Estimated by a model fitted to DFT

Formula & Functional & Remark & Work of separation [J/m^2] \\
\hline
monoclinic BaBiO3(010) covered by cubic PtIn2(110) & estimated r²SCAN+rVV10 & this method failed a lab check: work of separation & 1.68 \\